{"compound": "CaAl4O7", "space_group": "C2/c", "system": "interstitial H, in the growth that favours it most", "method": "ML-r2SCAN with HSE06 band edges", "remark": "further charges may be stable", "defect formation energy ΔHD,q (q = +1, EF = EV) [eV]": -1.77}
{"compound": "CuMnAs(110)/CrB(010) stack", "method": "ML-r2SCAN+rVV10", "ΔΦ (film relative to the substrate) [eV]": -0.06}
{"compound": "TiAlN2(001) [rock salt (100)]/SrNbO3(010) stack", "method": "ML-r2SCAN+rVV10", "ΔΦ (film relative to the substrate) [eV]": -0.39}
{"compound": "tetragonal barium iron niobium oxide BaFe4Nb2O12", "space_group": "I4/m, tetragonal", "method": "ML-r2SCAN+U and HSE06", "infrared intensity sum [km/mol]": 25645}
{"compound": "SnTe8As12S12", "space_group": "Pnma", "method": "ML-r2SCAN+rVV10", "splitting of the top two valence bands [eV]": 0.006}
{"compound": "Ta3Ir20P6", "space_group": "Fm-3m", "method": "ML-r2SCAN meta-GGA", "reflectance at 550 nm [%]": 54.1}
{"compound": "hexagonal niobium manganese vanadium hydride NbMn2VH2", "space_group": "P6_3/mmc, hexagonal", "method": "ML-r2SCAN meta-GGA", "opaque-surface solar absorptance α_sol [%]": 42.8}
{"compound": "monoclinic titanium tungsten gold oxide Ti18WAu6O42", "space_group": "C2/m, monoclinic", "method": "ML-r2SCAN shifted to the HSE06 gap", "long-wavelength birefringence": 0.105}
{"compound": "orthorhombic rubidium cobalt silicide Rb3CoSi4", "space_group": "Pmmn, orthorhombic", "method": "ML-r2SCAN meta-GGA", "F_vib(200 K) [meV atom⁻¹]": 1.7}
{"compound": "Ba2BiTaO6", "space_group": "R-3", "system": "(10-11) surface", "method": "ML-r2SCAN meta-GGA", "estimated E_gap at the surface [eV]": 2.47}
{"compound": "Cu2ScSe3", "space_group": "C2/m", "method": "ML-r2SCAN meta-GGA", "abs. cross section per particle volume (small sphere in water, 700–1350 nm) [μm²/μm³]": 11.3}
{"compound": "Sr2SnN2", "space_group": "Cmce", "method": "ML-r2SCAN meta-GGA", "transverse elastic wave velocity vt [km s⁻¹]": 2.81}